Neural-network predictions.

Crystal	Space group	System	Method	Migration barrier [eV]
Ca4Ru2O9	P21/c	Ru migration by the vacancy mechanism, charge: 2, path: the easiest	ML-r²SCAN on a learned potential's paths	2.7